Machine-learning estimates, not calculations

Within estimated HSE06 hybrid DFT, a S$_{C}$-Mg$_{C}$ pair in zinc-blende carborundum is found to have a binding energy E$_b$ (positive means attraction) for E$_F$ at the VBM of -1.05 eV. Within ML-predicted HSE06 hybrid DFT, a F$_{i}$-As$_{S}$ pair in molybdenite (molybdenum(IV) sulfide) (P6$_3$/mmc) is found to have a binding energy E$_b$ (positive means attraction) for As$_{S}$[0] + F$_{i}$[-] + h⁺ -> (As$_{S}$-F$_{i}$)[0] of 0.34 eV. A Sb$_{Ge}$-Cl$_{O}$ pair in rutile germanium oxide (P4$_2$/mnm) was studied in ML-estimated HSE06 hybrid DFT, where its binding energy E$_b$ (positive means attraction) for neutral defects equals -0.54 eV. A S$_{N}$-Ni$_{Si}$ pair in sinoite (disilicon dinitride oxide) was studied in ML-HSE06 hybrid DFT, where its binding energy E$_b$ (positive means attraction) for E$_F$ at midgap equals 2.59 eV. A W$_{Al}$-Sc$_{Al}$ pair in aluminium nitride was studied in ML-estimated HSE06 hybrid DFT, where its binding energy E$_b$ (positive means attraction) for Sc$_{Al}$[0] + W$_{Al}$[-] -> (Sc$_{Al}$-W$_{Al}$)[-] equals 0.39 eV. A Ga$_{i}$-V$_{O}$ pair in monoclinic gallia was studied in estimated HSE06 hybrid DFT, where its binding energy E$_b$ (positive means attraction) for neutral defects equals 1.12 eV. Within ML-predicted HSE06 hybrid DFT, a Cr$_{i}$-P$_{C}$ pair in cubic diamond (carbon) is found to have a binding energy E$_b$ (positive means attraction) for P$_{C}$[0] + Cr$_{i}$[-] -> (P$_{C}$-Cr$_{i}$)[-] of 2.84 eV. Within surrogate HSE06 hybrid DFT, a H$_{i}$-Li$_{In}$ pair in indium monophosphide is found to have a binding energy E$_b$ (positive means attraction) for neutral defects of 2.33 eV. Within ML-estimated HSE06 hybrid DFT, Re on Hf's site next to Si on Hf's site in monoclinic HfO2 (P21/c) is found to have a binding energy E$_b$ (positive means attraction) for neutral defects of 0.13 eV. Within ML-predicted HSE06 hybrid DFT, a Li$_{i}$-Ti$_{Ga}$ pair in gallium mononitride is found to have a binding energy E$_b$ (positive means attraction) for Ti$_{Ga}$[0] + Li$_{i}$[+] -> (Ti$_{Ga}$-Li$_{i}$)[+] of 0.16 eV. A La$_{Zr}$-K$_{Zr}$ pair in m-zirconium oxide was studied in estimated HSE06 hybrid DFT, where its binding energy E$_b$ (positive means attraction) for neutral defects equals 0.96 eV. Within ML-predicted HSE06 hybrid DFT, a F$_{i}$-Cu$_{Si}$ pair in elemental silicon is found to have a binding energy E$_b$ (positive means attraction) for E$_F$ at the VBM of 0.86 eV.